# Values estimated by a neural network (not calculations)

When the (110) face of Tl2FeSnS4 (space group I-42m) is calculated with ML-r2SCAN, the VBM depth below vacuum is 4.43 eV.
We ran ML-r2SCAN+rVV10 on PbAlO(BO3) (space group Pbcn) and found that its formation enthalpy is -2.55 eV/atom.
When interstitial Ca (Ca(i)) in CsCaUMo2O9 (space group P-1) is calculated with ML-HSE06 (remark: further charges may be stable), the (0/+1) level relative to the valence band maximum is 1.84 eV.
We ran ML-r2SCAN on the (130) face of LaLuSiB6 (space group Pbam) and found that its vacuum work function is 3.58 eV.